{"formula": "rhombohedral Pt₂SnTaTb₂(0001)", "sg": "R3", "xc": "ML-RPBE", "RPBE adsorption energy of H [eV]": -0.64}
{"formula": "tetragonal CoRh₈(211)", "sg": "I4/mmm", "xc": "an ML model of the study of adsorption in HSE06 (starting from r2SCAN's structures)", "hybrid-DFT (HSE06) adsorption energy for *H [eV]": -0.71}
{"formula": "P-31m Ta2N(10-10) on C2/c Nb2O5(100)", "xc": "ML-r2SCAN+rVV10 with HSE06 band edges", "remark": "this method failed a lab check", "Schottky barrier Φn [eV]": 0.40}
{"formula": "tetragonal AcAlLi₂S₄", "sg": "I4̄2m", "xc": "ML-r²SCAN", "remark": "without LO-TO splitting", "maximum zone-center phonon frequency (no LO-TO splitting) [cm⁻¹]": 450}
{"formula": "Sb8S3", "sg": "P21/m", "case": "(10-1) surface", "xc": "ML-r2SCAN+rVV10", "surface energy [J m⁻²]": 0.31}
{"formula": "orthorhombic As₂Ga₂Ge₃Si₆", "sg": "Pmm2", "xc": "ML-HSE", "predicted E_gap [eV]": 0.97}
{"formula": "Ba2SrRhO6", "sg": "C2/m", "xc": "ML-HSE", "predicted E_gap [eV]": 1.43}
{"formula": "amorphous As38Si12Se46Te4", "xc": "ML-r2SCAN+rVV10", "remark": "a learned potential made the glass", "energy of formation ΔEf [eV atom⁻¹]": -0.12}